Surrogate-model predictions

ML-r2SCAN+rVV10 predicts that RbSiAsTe (P63mc, hexagonal) has a phonon contribution to the Helmholtz free energy (T = 200 K) of -5.7 meV per atom.
ML-DFT (r2SCAN) gives SbPt2Au2 (C2/m, monoclinic) a CIELAB lightness L* of 80.7.
ML-DFT (r2SCAN) gives Ag2InGa2 (P63/mmc) an ε_2^inter(1 eV) of 44.4.
ML-r2SCAN+rVV10 and r2SCAN predicts that KCrSeS (R3m, rhombohedral) has an average LO phonon energy of 31.3 meV.
ML-r2SCAN+rVV10 gives Cd(0001) on ZrO2-ended BaZrO3(001) (cubic perovskite structure) (remark: this method failed a lab check) an equilibrium contact angle of 62 degrees.
ML-DFT (r2SCAN) predicts that Th2(CN2)N2 (P-3m1) has a C11 of 217 GPa.
ML-DFT (r2SCAN) predicts that ordered Ag3Ta0.5Nb0.5Te4 (P-4m2, tetragonal) (T/K = 300) has a phonon frequency at which cumulative κ_lat reaches 90% of the total of 44.4 cm^-1.
ML-r2SCAN+rVV10 predicts that Tm(OH)2Br (P21, monoclinic) has an energy separation to the next conduction band of 0.55 eV.